monoclinic EuMnI4 in No. 10 by ML-HSE06 => estimated band gap 2.86 eV
trigonal VPt2Al3 in No. 164 by ML-HSE06 => estimated band gap 0.00 eV
orthorhombic K5Ca2SbP2Au2 in No. 63 by ML-G0W0 with spin-orbit coupling => estimated band gap 1.78 eV
monoclinic Cs2Cd2PdBr8 in No. 12 by ML-HSE06 => estimated band gap 2.82 eV
cubic KBaHfTaO6 in No. 216 by ML-HSE06 => estimated band gap 4.35 eV
rhombohedral LiGdSeS in No. 160 by ML-HSE06 => estimated band gap 2.60 eV
orthorhombic Sr2Cr4Pt3Se14 in No. 44 by ML-HSE06 => estimated band gap 0.59 eV
tetragonal Sr2CaBN3 in No. 123 by ML-HSEsol => estimated band gap 1.65 eV
trigonal YMoCoO6 in No. 163 by ML-HSE06 => estimated band gap 3.16 eV
monoclinic MnAl2I2Cl6 in No. 12 by ML-HSE06 => estimated band gap 4.60 eV
triclinic CaMgB24H24 in No. 1 by ML-HSE06 => estimated band gap 5.75 eV
trigonal BaZn2F6 in No. 162 by ML-HSE06 => estimated band gap 7.06 eV
triclinic NaNp2Ge3F17 in No. 2 by ML-HSE06 => estimated band gap 3.28 eV
triclinic C11Zn8RbN5O3 in No. 2 by ML-HSE06 => estimated band gap 3.13 eV
orthorhombic Ca3MgB8S16 in No. 33 by ML-DD-RSH-CAM with spin-orbit coupling => estimated band gap 4.34 eV
orthorhombic AgBe2InTe4 in No. 31 by ML-HSE06 => estimated band gap 1.76 eV
rhombohedral CoTc3Ba9Te3 in No. 146 by ML-G0W0 with spin-orbit coupling => estimated band gap 0.97 eV
NaBaPO4 in P21/m by ML-HSE06 => estimated band gap 6.66 eV
C20H24N4O6 in P-1 by ML-HSE06 => estimated band gap 3.59 eV
orthorhombic LaBiO3 in No. 62 by ML-PBE0 => estimated band gap 4.52 eV
hexagonal ordered Ba0.125Sr0.875Mg0.875Hg0.125Te2 in No. 189 by ML-HSE06 => estimated band gap 1.63 eV
orthorhombic K2Mg3AgSb3 in No. 71 by ML-G0W0 with spin-orbit coupling => estimated band gap 1.44 eV
monoclinic InAg2IrO6 in No. 14 by ML-HSE06 => estimated band gap 0.22 eV
trigonal YF3 in No. 165 by ML-GW (G0W0 from r²SCAN) => estimated band gap 11.26 eV